Neither calculated nor measured, every value below is a machine-learned model's estimate of what the named method would find. Some random noise has been added.

The ML-estimated HSE06 functional places the pair stabilization energy (energy saved by combining two neutral defects into a neutral complex) for a complex of the Hf_i defect and As occupying one Si site at nearest-neighbour separation in SiGe at 0.2 eV.
The ML-estimated HSE06 data give the binding energy (neutral pair relative to its separate neutral parts, positive if bound) for substitutional Se on the Ge site paired with Nb substituting for Ge at nearest-neighbour distance in SiGe (F-43m) as 0.9 eV.
Turning to Al at a site normally held by Si located at the Si(001)/Pd boundary (remark: an idealized interface), the ML-estimated r2SCAN segregation energy (minimum dopant energy over interface sites minus its energy within the semiconductor) amounts to -1.7 eV.
For the best-site segregation energy (interface minus semiconductor interior) of an extra Co atom between lattice sites at the interface of Si(001) with an overlayer of ZrGe2 (remark: an idealized interface), ML-estimated r2SCAN yields about -2.1 eV.
ML-estimated r2SCAN+rVV10 predicts the interfacial work of separation (both surfaces relaxed, impurity retained by the one that binds it more strongly) for the Ta(110)/HfC(001) (rock salt structure) boundary decorated with Mg at a coverage of 1 ML (remark: this method has passed no lab check, and failed one on pairs that react) to be 1.98 J/m2.
For the Bi(0001)-on-B-ended aluminium diboride-type HfB2(0001) interface carrying an amount of N equivalent to 3/4 ML (remark: this method has passed no lab check, and failed one on pairs that react), the ML-estimated r2SCAN+rVV10 work of separation is 0.9 J/m².
The interfacial dopant segregation energy for the Cu interstitial at the junction of amorphous Ta0.8Zr0.2O2.4 and SiGe3(001) (remark: an idealized interface; a learned potential made the glass), according to ML-estimated r2SCAN, is about -0.3 eV.
The ML-estimated r2SCAN value of the segregation energy (final minus initial energy as the dopant leaves the semiconductor interior for the best interface site) for interstitial C at the plane of contact between WGe2 and Si(110) (remark: an idealized interface) is -1.4 eV.
ML-estimated HSE06 | the B_i defect and one Zr atom in an interstitial position in adjacent positions in the SiGe, ordered as zinc blende (the real alloy is random) lattice | defect binding energy (pair and separate parts all uncharged, positive means bound) | about 1.86 eV
The ML-estimated r2SCAN+rVV10 number for the relaxed work of separation (cost per unit area of detaching the film, with the impurity on the more favourable face) of a film of V(110) on bixbyite-type Y2O3(110) with 8.8e14 N atoms per square centimetre at the interface (remark: this method failed a lab check: a work of adhesion's change between two substrates) is about 1.41 J/m².
